Values estimated by a neural network for known or invented materials:

We ran ML-r²SCAN on Ni0.86N0.11Ta0.03 glass (remark: a learned potential made the glass) and found that its formation energy per atom is 0.11 eV per atom. We ran ML-r2SCAN+rVV10 on Sn0.7Ge0.21La0.09O1.95 glass (remark: a learned potential made the glass) and found that its formation energy per atom is -1.88 eV per atom. When amorphous Si47Li30B23 oxide is calculated with ML-r2SCAN+rVV10 (remark: a learned potential made the glass), the formation energy per atom is -2.77 eV per atom. When Si0.56Nb0.33Ti0.11O2.17 glass is calculated with ML-r2SCAN+rVV10 (remark: a learned potential made the glass), the formation energy per atom is -2.94 eV per atom.